Machine-learning estimates, not calculations

At the ML-predicted hybrid DFT (HSE06) level, diffusion of interstitial titanium in Ge (Fd3̄m) (diamond-cubic, +4 charge state) shows a migration barrier of 1.33 eV.